* MgAu2In (P2/m, monoclinic): ML-DFT-HSE06 predicted bandgap 0.00 eV